| Crystal | Space group | System | Method | Surface energy [J/m²] |
|---|---|---|---|---|
| Zr4BiSb | P63mc | (0001) surface | ML-r2SCAN | 1.3 |
| AlMo3N5(131) slab | C2/m | - | ML-r2SCAN | 1.8 |
| MgBi16Se7P16(-111) slab | P1 | - | ML-r2SCAN | 0.3 |
| AgHo(CO3)2 | R-3 | (10-14) surface | ML-r2SCAN+rVV10 | 0.7 |